The (1 1 0) face of orthorhombic PHS$_2$ [Pna2$_1$] (from the bulk band edges) was studied in ML-DFT-HSE06, where its ionization energy equals 6.8 eV.
The (1 1 0) face of cubic W$_3$Dy$_3$Br$_2$ClO$_{12}$ [P$\bar{4}$3n] (from the bulk band edges) was studied in ML-DFT-HSE06 (remark: 4f levels left out), where its ionization energy equals 8.2 eV.
Within ML-DFT-r2SCAN, the (100) surface of MgGeO3 [Pnma] (from the bulk band edges) is found to have an ionization energy of 8.0 eV.
The (10$\bar{1}$0) face of trigonal GaPdKF$_6$ [P$\bar{3}$1c] (from the bulk band edges) was studied in ML-DFT-r2SCAN, where its ionization energy equals 6.8 eV.
Within ML-DFT-r2SCAN, the (1 1 1) face of triclinic ordered BaGa$_2$Si$_{0.5}$Ge$_{0.5}$As$_4$ [P$\bar{1}$] (from the bulk band edges) is found to have an ionization energy of 4.3 eV.
Within ML-DFT-HSE06, the (1 1 1) face of cubic NbCa$_6$Se$_8$ [Fm$\bar{3}$m] (from the bulk band edges) is found to have an ionization energy of 4.4 eV.
Within ML-DFT-HSE06, the (1 0 0) face of monoclinic C$_6$H$_6$Cl$_2$FeN$_2$S$_2$ [C2/c] (from the bulk band edges) is found to have an ionization energy of 4.5 eV.
Within ML-DFT-HSE06, the (0 2 1) face of monoclinic ScYO$_3$ [C2/m] (from the bulk band edges) is found to have an ionization energy of 7.2 eV.
The (11-2) surface of Ca2OCl2 [C2/c] (from the bulk band edges) was studied in ML-r²SCAN+U, where its ionization energy equals 6.0 eV.
Within ML-DFT-HSE06, the (1 0 0) face of orthorhombic Sr$_3$BCNBr$_2$ [Pnma] (from the bulk band edges) is found to have an ionization energy of 4.9 eV.
Within ML-r²SCAN+U, the (10-11) surface of Sr3CeFeO6 [R-3c] (from the bulk band edges) is found to have an ionization energy of 3.4 eV.
Within ML-DFT-HSE06, the (0 0 1) face of monoclinic Ag$_5$Ca$_6$Ba$_{10}$P$_9$ [P2$_1$/m] (from the bulk band edges) is found to have an ionization energy of 2.3 eV.
The (0 1 0) face of triclinic Sn$_5$O$_{10}$As$_2$ [P$\bar{1}$] (from the bulk band edges) was studied in ML-DFT-HSE06, where its ionization energy equals 5.8 eV.
The (1 1 0) face of cubic BaTe [Fm$\bar{3}$m] (from the bulk band edges) was studied in ML-DFT-HSE06, where its ionization energy equals 4.8 eV.
The (10-10) surface of LaAl3C3 [P63/mmc] (from the bulk band edges) was studied in ML-DFT-r2SCAN, where its ionization energy equals 3.4 eV.
The (2 0 1) face of monoclinic Sc$_2$S$_3$ [C2/m] (from the bulk band edges) was studied in ML-r²SCAN+rVV10, where its ionization energy equals 6.2 eV.
Within ML-DFT-HSE06, the (10$\bar{1}$2) face of trigonal IrHfCaO$_6$ [P$\bar{3}$1c] (from the bulk band edges) is found to have an ionization energy of 7.5 eV.
The (1 2 3) face of orthorhombic SnAlCuSe$_4$ [Imma] (from the bulk band edges) was studied in ML-DFT-r2SCAN, where its ionization energy equals 5.6 eV.
The (1 0 0) face of orthorhombic Si$_4$CN$_4$ [Pna2$_1$] (from the bulk band edges) was studied in ML-DFT-HSE06, where its ionization energy equals 7.4 eV.
The (0 1 0) face of orthorhombic AgH$_2$PO$_4$ [Fdd2] (from the bulk band edges) was studied in ML-DFT-r2SCAN, where its ionization energy equals 6.8 eV.
Within ML-DFT-HSE06, the (0 1 0) face of triclinic SrCuC$_2$O$_6$ [P$\bar{1}$] (from the bulk band edges) is found to have an ionization energy of 7.4 eV.
The (1 3 0) face of orthorhombic NdSbO$_4$ [Cmc2$_1$] (from the bulk band edges) was studied in ML-DFT-r2SCAN (remark: 4f levels left out), where its ionization energy equals 6.5 eV.
Within ML-DFT-r2SCAN, the (1 0 0) face of cubic GaNiNb [F$\bar{4}$3m] (from the bulk band edges) is found to have an ionization energy of 4.6 eV.
The (11$\bar{2}$0) face of rhombohedral SrSe [R3m] (from the bulk band edges) was studied in ML-DFT-HSE06, where its ionization energy equals 5.0 eV.
Within ML-DFT-r2SCAN, the (01$\bar{1}$2) face of rhombohedral CrCN$_2$ [R$\bar{3}$m] (from the bulk band edges) is found to have an ionization energy of 5.1 eV.
Within ML-DFT-HSE06, the (100) surface of ZrW2O8 [P213] (from the bulk band edges) is found to have an ionization energy of 10.2 eV.
The (3 1 2) face of tetragonal CsBO$_2$ [I4/mcm] (from the bulk band edges) was studied in ML-DFT-HSE06, where its ionization energy equals 5.5 eV.
Within ML-DFT-r2SCAN, the (100) surface of SrZrO3 [P4mm] (from the bulk band edges) is found to have an ionization energy of 5.0 eV.
The (1 0 3) face of orthorhombic Be$_2$Rb$_2$Si$_2$O$_7$ [Pnn2] (from the bulk band edges) was studied in ML-DFT-r2SCAN, where its ionization energy equals 6.2 eV.
The (1 0 1) face of orthorhombic MnSr$_2$O$_3$ [Immm] (from the bulk band edges) was studied in ML-DFT-HSE06, where its ionization energy equals 3.1 eV.
The (1 2 1) face of triclinic GaZn$_2$AgS$_4$ [P$\bar{1}$] (from the bulk band edges) was studied in ML-DFT-HSE06, where its ionization energy equals 6.7 eV.
The (0001) surface of CuGeO3 [R-3] (from the bulk band edges) was studied in ML-DFT-r2SCAN, where its ionization energy equals 6.4 eV.